Learned estimates of DFT results for materials that may not exist.

We ran ML-HSE06+SOC on In0.4375Ga0.5625As/Cd0.375Mg0.625S on GaAs(001) (remark: this method failed a lab check) and found that its CBO (Cd0.375Mg0.625S relative to In0.4375Ga0.5625As) is 0.4 eV.
We ran ML-HSE06+SOC on In0.25Ga0.75As/In0.375Al0.25Ga0.375As0.5625P0.4375 on GaAs(110) (remark: this method failed a lab check) and found that its CBO (In0.375Al0.25Ga0.375As0.5625P0.4375 relative to In0.25Ga0.75As) is 0.4 eV.
We ran ML-HSE06+SOC on the In0.625Al0.1875Ga0.1875As/In0.125Al0.875As0.625P0.375 interface grown on In0.875Al0.125As(001) (remark: this method failed a lab check) and found that its CBO (In0.125Al0.875As0.625P0.375 relative to In0.625Al0.1875Ga0.1875As) is 0.5 eV.
When In0.125Al0.875N/Mg0.375Cd0.25Zn0.375O on Al0.0625Ga0.9375N(0001) is calculated with ML-HSE06+SOC (remark: this method failed a lab check), the CBO (Mg0.375Cd0.25Zn0.375O relative to In0.125Al0.875N) is -1.1 eV.
We ran ML-HSE06+SOC on the In0.1875Ga0.8125As0.625P0.375/AlAs interface grown on In0.25Al0.75As(001) (remark: this method failed a lab check) and found that its CBO (AlAs relative to In0.1875Ga0.8125As0.625P0.375) is 0.2 eV.
When Al0.5Ga0.5P/AlAs0.125P0.875 on Zn0.4375Mg0.5625S(110) is calculated with ML-HSE06+SOC (remark: this method failed a lab check), the CBO (AlAs0.125P0.875 relative to Al0.5Ga0.5P) is -0.3 eV.
We ran ML-HSE06+SOC on the In0.375Ga0.625As0.4375Sb0.5625/Hg0.4375Zn0.5625S0.125Te0.875 interface grown on GaSb(001) (remark: this method failed a lab check) and found that its CBO (Hg0.4375Zn0.5625S0.125Te0.875 relative to In0.375Ga0.625As0.4375Sb0.5625) is 0.2 eV.
When the InGaSb (18.75% In)/InAlP (37.5% In) interface grown on InP(001) is calculated with ML-HSE06+SOC (remark: this method failed a lab check), the CBO (In0.375Al0.625P relative to In0.1875Ga0.8125Sb) is -0.2 eV.